Surrogate-model predictions

Task: estimate the estimated r2SCAN+rVV10 result for the MgCu2-type NdPt2(100)/cubic iridium(111) interface.
Answer: work of separation (WoS) 3.83 J/m2

Task: estimate the estimated r2SCAN+rVV10 result for the hexagonal thulium(10-10)/cubic magnesium sulfide (100) interface (remark: this method failed a lab check: work of separation).
Answer: work of separation (WoS) 1.26 J/m2

Task: estimate the estimated r2SCAN+rVV10 result for the rhombohedral gallium oxide (10-11)/orthorhombic dicalcium germanide (100) interface.
Answer: work of separation (WoS) 2.39 J/m2

Q: What does estimated r2SCAN+rVV10 give for the orthorhombic bismuth oxysulfide (110)/emplectite BiCuS2(001) interface?
A: The work of separation (WoS) is 0.53 J/m2.

Task: estimate the estimated r2SCAN+rVV10 result for the interface between platinum(001) and Si-terminated pentamolybdenum trisilicide (110) (W5Si3 type) (remark: this method has passed no lab check, and failed one on pairs that react).
Answer: interfacial cleavage energy 4.42 J/m2

Q: What does estimated r2SCAN+rVV10 give for the orthorhombic titanium monosilicide (110)/triclinic HZO(001) [baddeleyite (001)] interface (remark: this method failed a lab check: work of separation)?
A: The work of separation (WoS) is 1.67 J/m2.

Task: estimate the estimated r2SCAN+rVV10 result for the B2 TbZn(110)/body-centered cubic lithium(100) interface.
Answer: work of separation (WoS) 1.46 J/m2

Q: What does estimated r2SCAN+rVV10 give for Pnma PtGe(101) on F-43m CdTe(110) (remark: this method failed a lab check: work of separation)?
A: The work of separation (WoS) is 1.08 J/m2.

Task: estimate the estimated r2SCAN+rVV10 result for the rhombohedral indium fluoride (01-12)/orthorhombic bismuth metasilicate (100) interface.
Answer: work of separation (WoS) 1.58 J/m2

Q: What does estimated r2SCAN+rVV10 give for the orthorhombic Ag3Sn(001)/α-Bi2Ti4O11(100) interface (remark: this method failed a lab check: work of separation)?
A: The work of separation (WoS) is 0.31 J/m2.

Q: What does estimated r2SCAN+rVV10 give for the cubic potassium magnesium fluoride (100)/orthorhombic zinc orthostannate (001) [spinel (100)] interface?
A: The work of separation (WoS) is 0.82 J/m2.

Q: What does estimated r2SCAN+rVV10 give for Pm-3m ScPt(111) on Fm-3m Ca(100)?
A: The work of separation (WoS) is 2.44 J/m2.

Q: What does estimated r2SCAN+rVV10 give for the interface between yttrium(0001) and zirconium nitride (110) (rock salt type) (remark: this method has passed no lab check, and failed one on pairs that react)?
A: The interfacial cleavage energy is 3.47 J/m2.

Task: estimate the estimated r2SCAN+rVV10 result for the monoclinic hafnium trisulfide (001)/tetragonal silver indium selenide (110) interface.
Answer: work of separation (WoS) 0.18 J/m2

Q: What does estimated r2SCAN+rVV10 give for Pm-3m AuZn(100) on R3m InGaZnO4(11-20) (remark: this method failed a lab check: work of separation)?
A: The work of separation (WoS) is 1.96 J/m2.

Q: What does estimated r2SCAN+rVV10 give for Fm-3m Al(111) on C2/m NbTe2(20-1)?
A: The work of separation (WoS) is 0.67 J/m2.

Task: estimate the estimated r2SCAN+rVV10 result for the hexagonal La10Si8O3(10-10)/CuAu-type NbIr(100) interface.
Answer: work of separation (WoS) 3.49 J/m2

Task: estimate the estimated r2SCAN+rVV10 result for the hexagonal Ti2AlC(0001)/Cu3Au-type HfIr3(100) interface.
Answer: work of separation (WoS) 6.25 J/m2

Q: What does estimated r2SCAN+rVV10 give for Al(111) on PdCoO2(01−12) (delafossite structure) (remark: this method has passed no lab check, and failed one on pairs that react)?
A: The interfacial cleavage energy is 2.57 J/m2.

Q: What does estimated r2SCAN+rVV10 give for the cubic LaNi2(111)/cubic holmium monotelluride (100) interface?
A: The work of separation (WoS) is 1.53 J/m2.

Task: estimate the estimated r2SCAN+rVV10 result for the ferroelectric orthorhombic hafnium oxide (100)/cubic strontium oxide (100) interface.
Answer: work of separation (WoS) 1.56 J/m2

Task: estimate the estimated r2SCAN+rVV10 result for the cubic V3Ge(111)/cubic rhodium silicide (111) interface.
Answer: work of separation (WoS) 5.22 J/m2

Q: What does estimated r2SCAN+rVV10 give for the trigonal platinum diselenide (0001)/tetragonal Nb3B2(110) interface?
A: The work of separation (WoS) is 2.47 J/m2.

Task: estimate the estimated r2SCAN+rVV10 result for P63mc MoN(10-11) on P6/mmm LaZn5(10-10).
Answer: work of separation (WoS) 2.78 J/m2

Q: What does estimated r2SCAN+rVV10 give for Pm-3m ThRh3(100) on Pnma SrSnO3(010) (remark: this method failed a lab check: work of separation)?
A: The work of separation (WoS) is 3.54 J/m2.

Q: What does estimated r2SCAN+rVV10 give for Fm-3m Pb(100) on Pm-3m Ti3InN(100)?
A: The work of separation (WoS) is 1.83 J/m2.

Q: What does estimated r2SCAN+rVV10 give for the cubic HoTl(111)/1T-PtTe2(0001) interface?
A: The work of separation (WoS) is 1.7 J/m2.

Q: What does estimated r2SCAN+rVV10 give for Pbcn W2C(010) on P63/mmc Nb2AlC(0001)?
A: The work of separation (WoS) is 5.51 J/m2.

Q: What does estimated r2SCAN+rVV10 give for the orthorhombic Cu3Sn(001)/bct indium(110) interface?
A: The work of separation (WoS) is 1.32 J/m2.

Task: estimate the estimated r2SCAN+rVV10 result for the cubic carbon(110)/half-Heusler HoNiSb(110) interface.
Answer: work of separation (WoS) 3.06 J/m2

Q: What does estimated r2SCAN+rVV10 give for F-43m GaAs(100) on I-42d MgSiAs2(001)?
A: The work of separation (WoS) is 1.89 J/m2.

Q: What does estimated r2SCAN+rVV10 give for P-6m2 MoP(10-10) on I41md NbP(001)?
A: The work of separation (WoS) is 5.21 J/m2.